These calculated values have been blurred a little, so none is exact

Within approximate HSE06, the 1NN complex of Cd occupying one Ga site with B on the Ga sublattice in wurtzite GaN (space group P63mc) is found to have a binding energy (positive if they attract) (B_Ga(+1) + Cd_Ga(0) → B_Ga–Cd_Ga(+1)) of 0.79 eV.